Se1 Te2 Zn3 (Imm2, No. 44) by ML-DFT-r2SCAN → bulk modulus 54 GPa
Co6 Si1 V1 W4 (R3̄m, No. 166) by ML-DFT-PBEsol → bulk modulus 313 GPa
As2 S1 Sc3 (P3̄m1, No. 164) by ML-DFT-r2SCAN → bulk modulus 95 GPa
C₁₄H₁₄Cl₂N₂O₄ (P1̄, No. 2) by ML-DFT-r2SCAN → bulk modulus 13.3 GPa
Au1 Nb3 Ta2 (P4/mmm, No. 123) by ML-DFT-r2SCAN → bulk modulus 190 GPa
In3Bi4As4BrO20 (I-4m2) by ML-DFT-r2SCAN → bulk modulus 113 GPa
Ir2 Sn3 (C2/c, No. 15) by ML-DFT-r2SCAN → bulk modulus 133 GPa
Au2 Mg1 Zr1 (Fm3̄m, No. 225) by ML-DFT-r2SCAN → bulk modulus 127 GPa
Cu1 Mo2 O14 Ti2 Y3 (Cc, No. 9) by ML-DFT-r2SCAN → bulk modulus 160 GPa
BiZn2O6 (P-1) by ML-r2SCAN+U → bulk modulus 103 GPa
Ag1 Mg1 (P6₃/mmc, No. 194) by ML-DFT-r2SCAN → bulk modulus 65 GPa
HfZr4Ta2Ti3Sn2C4 (Cm) by ML-DFT-r2SCAN → bulk modulus 156 GPa